These calculated values have been blurred a little, so none is exact

Calculations on a complex of the Cl_O substitutional defect and the Sc-on-Zr substitution at nearest-neighbour separation in monoclinic ZrO2 with approximate HSE06 yield a binding energy associated with Cl_O(0) + Sc_Zr(-1) → Cl_O–Sc_Zr(-1) of 0.72 eV.
With approximate HSE06, we obtain for Ge_i(+4) in ZrSiO4 in I41/amd (zircon-type) (remark: r2SCAN's barrier changed by +0.51 eV from the smaller supercell to the larger, so it may not be converged in the cell's size) a long-range migration barrier (along [0 0 1]) of 1.6 eV.
Calculations on the N vacancy adjacent to a vacancy left by a missing Al atom in wurtzite AlN in P63mc with approximate HSE06 (remark: v_Al can rearrange into a lower defect) yield a binding energy for all-neutral constituents of 5.32 eV.
With approximate HSE06, we obtain for the Sb_Si-Si_i pair in silicon (remark: the host may rearrange around Sb_Si–Si_i(-1)) a binding energy (positive if they attract) (Sb_Si(+1) + Si_i(-1) + e⁻ → Sb_Si–Si_i(-1)) of 0.89 eV.
With approximate HSE06, we obtain for substitutional Ta on the Hf sublattice beside N replacing an O atom in monoclinic HfO2 in P21/c (remark: N_O–Ta_Hf(+6) has rearranged away from the named sites; N_O–Ta_Hf(+6) may not be converged; N_O(+5) may not be converged) a binding energy (positive if they attract) (N_O(+5) + Ta_Hf(+1) → N_O–Ta_Hf(+6)) of -1.44 eV.
With approximate HSE06, we obtain for a complex of Ge at an Al site and Mg replacing an Al atom in corundum (Al2O3) a ε(0/-2) above the valence band maximum of 6.11 eV.
With approximate HSE06, we obtain for B substituting for C next to Sn substituting for C in C in Fd-3m an energy released by the reaction B_C(-1) + Sn_C(0) → B_C–Sn_C(-1) of -0.78 eV.
With approximate HSE06, we obtain for a single B atom replacing C directly beside one Ge atom in place of a host Si atom in 4H-SiC a pair binding energy (B_C(0) + Ge_Si(0) → B_C–Ge_Si(0)) of -0.08 eV.